Estimated by a model fitted to DFT

We ran ML-r2SCAN+rVV10 on MgCu2-type HfMo2 (110)/face-centered cubic Au (100) and found that its interfacial work of separation is 4.19 J m-2.

When orthorhombic Nb2B3 (010)/cubic MgAu (110) is calculated with ML-r2SCAN+rVV10, the interfacial work of separation is 2.85 J m-2.

When hexagonal Hf2S (0001)/triclinic Mg2V2O7 (001) is calculated with ML-r2SCAN+rVV10 (remark: this method failed a lab check: work of separation), the interfacial work of separation is 3.13 J m-2.

When B2 ThTe (110)/trigonal Co2AlSi2 (01-11) is calculated with ML-r2SCAN+rVV10, the interfacial work of separation is 2.52 J m-2.

When hexagonal ZrNi3 (0001)/cubic ScPt (111) is calculated with ML-r2SCAN+rVV10, the interfacial work of separation is 3.37 J m-2.

When I4/mcm RbN3(001) on Fm-3m NaF(100) is calculated with ML-r2SCAN+rVV10, the interfacial work of separation is 0.18 J m-2.

When Fm-3m LaP(100) on P-3m1 CaMg2N2(0001) is calculated with ML-r2SCAN+rVV10, the interfacial work of separation is 0.89 J m-2.

We ran ML-r2SCAN+rVV10 on bct In (001)/orthorhombic LiC (011) (remark: this method failed a lab check: work of separation) and found that its interfacial work of separation is 0.46 J m-2.

When tetragonal CdGeAs2 (101)/cubic GaSb (100) is calculated with ML-r2SCAN+rVV10, the interfacial work of separation is 0.81 J m-2.

We ran ML-r2SCAN+rVV10 on cubic YB12 (110)/rhombohedral ZnSnF6 (01-12) (remark: this method failed a lab check: work of separation) and found that its interfacial work of separation is 1.12 J m-2.

We ran ML-r2SCAN+rVV10 on cubic BaSnO3 (110)/tetragonal BaMoO4 (001) and found that its interfacial work of separation is 1.13 J m-2.

We ran ML-r2SCAN+rVV10 on trigonal Ni2In3 (0001)/B2 NdHg (110) and found that its interfacial work of separation is 1.95 J m-2.